Machine-learning estimates for possibly hypothetical materials (not first-principles results):

CaRuRhAs2 (#119)
functional: ML-r2SCAN
compression modulus: 91 GPa

Al(111) in contact with CeO2(110)
functional: ML-r2SCAN+rVV10
remark: this method failed a lab check
interfacial work of separation: 2.0 J m⁻²

amorphous Ga4Ge20Si76 (at.%)
functional: an ML model of a learned potential
ρ: 4.1 g/cc

amorphous Al80In3Se17 (at.%)
functional: ML-r2SCAN+rVV10
remark: a learned potential made the glass
ρ: 3.5 g/cc

In0.3125Al0.6875As/InP on In0.25Ga0.75As(001)
functional: ML-HSE06 with spin–orbit coupling
remark: this method failed a lab check
CBO (InP relative to In0.3125Al0.6875As): -0.5 eV

Rb2Ge3Te2Se3 (C2/m)
functional: ML-r2SCAN+rVV10
remark: without LO-TO splitting
ω_max(Γ): 294 cm⁻¹

Y5GeBi4 (#87)
functional: ML-r2SCAN+rVV10
compression modulus: 61 GPa

orthorhombic PbO(100) contacted by hexagonal Hf5Si3(10-11)
functional: ML-r2SCAN+rVV10 with HSE06 band edges
remark: this method failed a lab check
φBn: 0.3 eV